Output of a DFT surrogate for known or invented materials.

Within ML-r²SCAN+rVV10 with HSE06 band edges, Cl on Te's site in Ag2Ga2Te3Se (C2) (in the growth that favours it most) (remark: further charges may be stable) is found to have an energy of defect formation with the Fermi level at the gap centre of 1.19 eV. Interstitial S in CrSbS3 (Pnma) (in the growth that favours it most) was studied in ML-r²SCAN with HSE06 band edges (remark: further charges may be stable), where its energy of defect formation with the Fermi level at the gap centre equals 2.05 eV. CaF₂(111) (fluorite structure) covered by Ga(010) was studied in ML-r²SCAN+rVV10 (remark: this method failed a lab check), where its W_sep equals 0.26 J m-2. orthorhombic GaN₃Ni₃ (Pnma) was studied in ML-r2SCAN meta-GGA, where its formation energy equals 0.06 eV per atom. the RhTe₂–single-layer MoSSe (S side down) interface was studied in ML-r²SCAN+rVV10, where its work per unit area to rigidly separate the interface equals 0.32 J m-2. orthorhombic Cu₃₅MnNiP₂₇Sr₇ (Cmcm) was studied in ML-r2SCAN meta-GGA, where its intrinsic resistivity at 300 K equals 57 uOhm cm. Sn vacancy in Ba2Sn (Pnma) was studied in ML-DD-RSH-CAM (remark: further charges may be stable), where its charge-state transition level (+/0) referenced to the VBM equals 0.26 eV. RbK2NaIn4O8 (R-3m) was studied in ML-r2SCAN meta-GGA (remark: without LO-TO splitting), where its highest phonon wavenumber at q = 0 (without LO–TO splitting) equals 553 cm-1. Within ML-r2SCAN meta-GGA, the (100) surface of LuAlO3 (C2/m) is found to have an O adsorption energy (r2SCAN) of 3.04 eV. Within ML-HSE06 hybrid DFT, the (100) surface of RbSr2NpO6 (P21/c) (from the bulk band edges) is found to have an ionization potential of 4.83 eV. orthorhombic NPr₃S₃ (011) (Pnma) (from the bulk band edges) was studied in ML-r2SCAN meta-GGA (remark: 4f levels left out), where its ionization potential equals 5.24 eV. WO₃(001)/MgB₇(001) was studied in ML-r²SCAN+rVV10 with HSE06 band edges, where its valence band offset (WO₃ relative to MgB₇) equals -1.72 eV. Within ML-r²SCAN+rVV10, averaged at 300 K, monoclinic F₂O₄STh (Cc) is found to have a mean hole effective mass m_h* of 6.1 m₀. triclinic AuNa₇O₁₂Si₄ (P1) (at 300 K) was studied in ML-r2SCAN meta-GGA, where its isotopically pure lattice thermal conductivity equals 1.60 W/(m K). Within ML-r2SCAN meta-GGA, orthorhombic Mg₃Mo₃N₁₀W₂ (010) (Cmcm) is found to have a surface energy γ of 2.33 J m-2. Within ML-HSE06 hybrid DFT, Rb2In2(Te4O10)(TeO3)2 (P-1) is found to have a predicted energy gap of 4.47 eV.